Estimates, from a fitted model

Columns: ML-estimated bulk modulus [gigapascals]; ML-estimated heat conductivity [W/(m K)]
Ir0.8Rh0.2 330, 127
Hf12Y2Si7 130, 15.6
RhCeP 110, 2.78
Ta2Mg3Na6C6O23 69, 1.86
Li4Y9Gd3Te2S18 61, 1.12
Sr0.13Ca0.87CO3 71, 1.71
Rb4BaMn2Te5 18, 0.68
Cr2AgErO8 100, 1.59